Compound  Symmetry  System  Method  Remark  Result
SO  P2$_1$  (102) slab  ML-r2SCAN+rVV10  -  γ$_{surf}$ 0.18 J/m^2
Sc$_2$SiTe  P6$_3$/mmc  -  ML-DFT (r2SCAN)  -  bulk modulus B$_0$ 73 GPa
C2/m Pt3Si(10-1) on Pm-3m NdCd(110)  -  -  ML-r2SCAN+rVV10  this method failed a lab check  work of interfacial separation 3.36 J/m^2
BiCrS$_3$  P2$_1$/m  T = 300 K  ML-r2SCAN+rVV10  -  isotopically pure κ$_{ph}$ 5.6 W/(m·K)